# Approximate values from a learned model for real and hypothetical materials (not simulated directly)

At the ML-r2SCAN+U level, monoclinic magnesium copper nickel oxide Mg2Cu2NiO5 in P2, no. 3 shows a maximum atomic magnetic moment μ_max of 1.7 μB.
At the ML-r2SCAN meta-GGA level, rhombohedral strontium magnesium indium oxide SrMgIn4O8 in R3m, no. 160 (at 300 K) shows an upper cut-off frequency enclosing 50% of the integrated spectral thermal conductivity κ(ω) of 50 cm⁻¹.